None of the values below was calculated or measured; each is a machine-learned estimate of what the named method would yield. Some random noise has been added.

For substitutional Ni on the Mo site next to an adsorbed Au atom in monolayer MoS2, the ML-estimated HSE06 pair binding energy (neutral charge states, negative if unbound) is 1.56 eV.
For the defect binding energy (pair and separate parts all uncharged, positive means bound) of W at a site normally held by Sn immediately neighbouring C occupying one Sn site in SnO (P4/nmm), ML-estimated HSE06 yields 0.82 eV.
Property: pair binding energy; system: one Pt atom in place of a host Ga atom immediately neighbouring the Br-on-N substitution in wurtzite GaN (remark: all defects neutral); ML-estimated HSE06 value: 2.1 eV.
At the ML-estimated HSE06 level, the neutral-state binding energy for a defect pair in bulk 2H-MoS2 with one Hf atom in an interstitial position next to the V_S defect is about 2.14 eV.
Based on ML-estimated HSE06, the pairwise binding energy for the first-neighbour pair formed by Si substituting for O and the Sc interstitial in crystalline InGaZnO4, with Ga and Zn ordered in rows (remark: all defects neutral) is estimated at about 1.55 eV.
Note on the 1NN complex of an adsorbed Ni atom with a single Zr adatom in monolayer WS2: neutral binding energy (referenced to the two isolated neutral defects, positive if pairing is favoured) with ML-estimated HSE06 is 3.0 eV.
The value we adopt for the ML-estimated HSE06 binding energy (cost of moving the two defects far apart, all species neutral) of one Li atom in place of a host Ti atom immediately neighbouring Cr substituting for Ti in anatase TiO2 is about 1.5 eV.
